## orthorhombic Sr2GdMg4N5 [Immm, #71], at 300 K
ML-r2SCAN results
constant-volume heat capacity: 2.3 MJ/(m³ K)

## GdBiV2O8 [P21], at 300 K
ML-r2SCAN results
constant-volume heat capacity: 2.3 MJ/(m³ K)